Approximate values from a learned model for materials that may not exist

Calculations on Ba2Cs5Fe2O10Pu in Cmcm, #63 with ML-r2SCAN+U (remark: without LO-TO splitting) yield a highest optical phonon frequency at Γ of 713 cm⁻¹.